Estimates from a network trained on simulations

Calculations on La$_{2}$ScTa$_{3}$Nb$_{6}$N$_{18}$ (R-3m) with ML-r2SCAN yield an electron effective mass m* of 0.6 m_0.

Calculations on Y$_{2}$Lu$_{2}$HfAl$_{2}$S$_{11}$ (C2/m) with ML-r2SCAN+rVV10 yield an electron effective mass m* of 0.7 m_0.

Calculations on Mg$_{4}$TeS$_{3}$ (R3m) with ML-r2SCAN+rVV10 yield an electron effective mass m* of 0.3 m_0.

With ML-r2SCAN+rVV10, we obtain for NaCu3S2 (I-42d) an electron effective mass m* of 0.3 m_0.

With ML-r2SCAN+rVV10, we obtain for the lead scandium iodide PbSc$_{2}$I$_{8}$ (C2/m) an electron effective mass m* of 1.9 m_0.

Calculations on the holmium aluminum chloride HoAl$_{3}$Cl$_{12}$ (P3$_{1}$12) with ML-r2SCAN+rVV10 yield an electron effective mass m* of 16 m_0.

Calculations on KSrH$_{2}$F (P4/mmm) with ML-r2SCAN yield an electron effective mass m* of 0.6 m_0.

With ML-r2SCAN+rVV10, we obtain for CeCl₆F₂ (P1̄) an electron effective mass m* of 32 m_0.